Estimates for ideal, clean interfaces

ML-estimated r2SCAN+rVV10 run on Im-3m Na(110) on I-42d CuGaSe2(101) (remark: this method failed a lab check: work of separation) finished: ideal work of separation (W_sep) = 1.17 J/m2
ML-estimated r2SCAN+rVV10 run on I-4m2 KGa3(112) on P4/nmm BaZrN2(001) finished: ideal work of separation (W_sep) = 0.93 J/m2
ML-estimated r2SCAN+rVV10 run on hexagonal Ta3AlC2(0001) deposited on 6H SiC(0001)A (remark: this method failed a lab check: work of separation) finished: ideal work of separation (W_sep) = 5.17 J/m2
ML-estimated r2SCAN+rVV10 run on monoclinic ZrTe3(001) deposited on B27-TiB(001) finished: ideal work of separation (W_sep) = 1.81 J/m2
ML-estimated r2SCAN+rVV10 run on bcc Ta(100) deposited on cubic ScPd3(100) finished: ideal work of separation (W_sep) = 4.31 J/m2
ML-estimated r2SCAN+rVV10 run on rutile IrO2(100) deposited on cubic TaN(100) finished: ideal work of separation (W_sep) = 4.44 J/m2
ML-estimated r2SCAN+rVV10 run on Fd-3m YRh2(100) on Pm-3m TbMg(100) finished: ideal work of separation (W_sep) = 3.61 J/m2
ML-estimated r2SCAN+rVV10 run on Cmcm VB(010) on Fm-3m CaSe(100) (remark: this method failed a lab check: work of separation) finished: ideal work of separation (W_sep) = 1.4 J/m2
ML-estimated r2SCAN+rVV10 run on Pnma IrSi(101) on Fm-3m CoSi2(111) finished: ideal work of separation (W_sep) = 3.23 J/m2
ML-estimated r2SCAN+rVV10 run on P6422 TaSi2(10-11) on Cmcm CaAg(010) finished: ideal work of separation (W_sep) = 1.93 J/m2
ML-estimated r2SCAN+rVV10 run on cubic Co2MnGa(110) deposited on monoclinic Pt3Si(11-1) finished: ideal work of separation (W_sep) = 3.76 J/m2
ML-estimated r2SCAN+rVV10 run on Cmcm ZrSi2(001) on Fm-3m Ni(111) finished: ideal work of separation (W_sep) = 3.88 J/m2
ML-estimated r2SCAN+rVV10 run on tetragonal PrOI(001) deposited on rhombohedral Ba3Nb2O8(01-12) finished: ideal work of separation (W_sep) = 0.26 J/m2
ML-estimated r2SCAN+rVV10 run on rock-salt PaN(100) deposited on fcc Ni(110) finished: ideal work of separation (W_sep) = 4.22 J/m2
ML-estimated r2SCAN+rVV10 run on Pmmn Cu3Ge(001) on Pm-3m MgAg(111) finished: ideal work of separation (W_sep) = 2.16 J/m2
ML-estimated r2SCAN+rVV10 run on Fm-3m Pt(100) on P-6m2 MoP(0001) finished: ideal work of separation (W_sep) = 5.89 J/m2
ML-estimated r2SCAN+rVV10 run on Fm-3m TaN(100) on P4/mmm K2PdCl4(201) (remark: this method failed a lab check: work of separation) finished: ideal work of separation (W_sep) = 0.61 J/m2
ML-estimated r2SCAN+rVV10 run on α-Pt2Si(101) deposited on tetragonal Tb2O2Te(102) (remark: this method failed a lab check: work of separation) finished: ideal work of separation (W_sep) = 1.38 J/m2
ML-estimated r2SCAN+rVV10 run on tetragonal Ta2B(211) deposited on rock-salt LiI(100) (remark: this method failed a lab check: work of separation) finished: ideal work of separation (W_sep) = 0.84 J/m2
ML-estimated r2SCAN+rVV10 run on tetragonal NbP(001) deposited on hexagonal Co(0001) finished: ideal work of separation (W_sep) = 4.26 J/m2
ML-estimated r2SCAN+rVV10 run on rock-salt LiF(100) deposited on cubic NbRuSb(100) finished: ideal work of separation (W_sep) = 0.46 J/m2
ML-estimated r2SCAN+rVV10 run on Fm-3m Pb(111) on F-43m NbRuSb(110) (remark: this method failed a lab check: work of separation) finished: ideal work of separation (W_sep) = 1.76 J/m2
ML-estimated r2SCAN+rVV10 run on hexagonal NbN(10-12) deposited on β-Mg2V2O7(001) (remark: this method failed a lab check: work of separation) finished: ideal work of separation (W_sep) = 2.29 J/m2
ML-estimated r2SCAN+rVV10 run on Pm-3m MgAg(111) on R-3m MgAl2Se4(0001) (remark: this method failed a lab check: work of separation) finished: ideal work of separation (W_sep) = 0.4 J/m2
ML-estimated r2SCAN+rVV10 run on CsCl-type NdZn(110) deposited on rhombohedral ZnTiO3(0001) (remark: this method failed a lab check: work of separation) finished: ideal work of separation (W_sep) = 1.89 J/m2
ML-estimated r2SCAN+rVV10 run on P6/mmm VB2(10-11) on P63/mmc MnTe(10-12) (remark: this method failed a lab check: work of separation) finished: ideal work of separation (W_sep) = 1.16 J/m2
ML-estimated r2SCAN+rVV10 run on Pnma Pd3B(001) on Pbcn Rh2O3(010) (remark: this method failed a lab check: work of separation) finished: ideal work of separation (W_sep) = 2.71 J/m2
ML-estimated r2SCAN+rVV10 run on Fm-3m ScB12(111) on P63/mmc Ti2GaC(0001) finished: ideal work of separation (W_sep) = 8.41 J/m2
ML-estimated r2SCAN+rVV10 run on P-3m1 Co2AlSi2(11-20) on P-4m2 AlGaAs2(100) [zincblende (110)] (remark: this method failed a lab check: work of separation) finished: ideal work of separation (W_sep) = 1.6 J/m2
ML-estimated r2SCAN+rVV10 run on P6/mmm TaB2(10-12) on Cmc21 K2Se3(110) (remark: this method failed a lab check: work of separation) finished: ideal work of separation (W_sep) = 2.2 J/m2
ML-estimated r2SCAN+rVV10 run on bcc K(110) deposited on loellingite FeAs2(010) (remark: this method failed a lab check: work of separation) finished: ideal work of separation (W_sep) = 1.07 J/m2
ML-estimated r2SCAN+rVV10 run on trigonal PtSe2(0001) deposited on monoclinic MoO2(10-1) finished: ideal work of separation (W_sep) = 0.29 J/m2